According to ML-r2SCAN+rVV10 with HSE06 band edges, P42/mnm CrO2(110) on R-3c InF3(01-12), fit 2 (remark: this method failed a lab check) has an n-type Schottky barrier of 2.2 eV.
At the ML-r²SCAN level, the (001) surface of Hf4Au11AgPd20Ta4 [P2/m] shows a ΔE_OOH* (r2SCAN) of 4.2 eV.
According to ML-HSE06 with spin–orbit coupling, the junction between CdTe and Cd0.875Mg0.125Se0.25Te0.75, pseudomorphic on CdTe(110) (remark: this method failed a lab check) has a conduction band offset (Cd0.875Mg0.125Se0.25Te0.75 relative to CdTe) of -0.2 eV.
According to ML-r²SCAN, the (101) surface of Ta3RhO9 [Pnma] has an E_vac − E_VBM of 6.0 eV.
At the ML-r²SCAN level, Ge3PO4F3 [P1] shows a shear modulus G of 9 GPa.
According to ML-r2SCAN+U+rVV10, CuCaSr3O5 [P-3m1] has an estimated energy gap of 1.1 eV.
According to ML-r²SCAN, the neutral v_Al defect in Al10Ta [Fd-3m] (Al-rich) has a formation energy of 0.6 eV.
According to ML-r2SCAN+D3, Te86Ge9Sb5 glass (remark: a learned potential made the glass) has a formation energy of 0.1 eV per atom.
At the ML-r²SCAN level, the (02-21) surface of Ga3Zn2Mg [R-3m] shows an E_surf of 0.6 J/m^2.
At the ML-r²SCAN level, Ga4ZnIr3Ca2 [P-4m2] shows a Drude plasma energy ħΩ_p of 4.3 eV.
According to ML-r²SCAN, LiCoTiO4 [Imma] has a compression modulus of 155 GPa.
According to ML-r²SCAN, a ZrAg/BAs (001) Schottky contact has an interface energy of -0.2 J/m^2.
According to ML-r2SCAN+rVV10 with HSE06 band edges, Ima2 Sr2In2O5(100) on Pm-3m BaSnO3(100) has a valence band offset (Sr2In2O5 relative to BaSnO3) of 2.4 eV.
At the ML-r2SCAN+rVV10 level, TaC (100) (Fm-3m) on a GeTe (100) (Fm-3m) substrate (remark: this method failed a lab check) shows a work of interfacial separation of 1.0 J/m^2.
According to ML-r2SCAN+rVV10, Ca4As2Te [I-42d] has a shear modulus G of 30 GPa.
According to an ML model of a learned potential, SiO2-Y2O3 glass (molar ratio 92.5:7.5) has a mass per unit volume of 2.5 g cm⁻³.